Machine-learning estimates, not calculations

When Al on Hf's site next to interstitial K in polar orthorhombic HfO2 is calculated with surrogate HSE06, the complex binding energy, Al_Hf(-1) + K_i(-1) → Al_Hf–K_i(-2) is 0.46 eV.